# Estimates from a network trained on simulations for real and hypothetical materials (not first-principles results)

Q: What does ML-r2SCAN meta-GGA give for the (100) surface plane of tetragonal ordered Ba₀.₂₅Sr₀.₇₅In in P4/mmm?
A: The WF is 3.15 eV.